Machine-learning estimates, not calculations

Task: estimate the ML-HSE06 result for F on N's site next to interstitial N in wurtzite GaN (remark: shallow levels aren't counted).
Answer: thermodynamic charge transition level (+1/-1) from the valence band 3.08 eV

Task: estimate the estimated HSE06 result for a complex of O substituting for Zr and a H atom at an interstitial site in HfZrO4 [Pc] (an ordered alloy).
Answer: neutral-state association energy 3.29 eV